# Properties predicted by machine learning for materials that may not exist

an ML model of the study of adsorption in HSE06+D4 (starting from r2SCAN's structures) run on GeO(001) (#59) finished: energy of adsorption of CO from the D4-corrected HSE06 hybrid functional = -0.1 eV
ML-r2SCAN+rVV10 run on melt-quenched amorphous Ge35Sb4Te54Se7 (remark: a learned potential made the glass) finished: Young's modulus = 23 GPa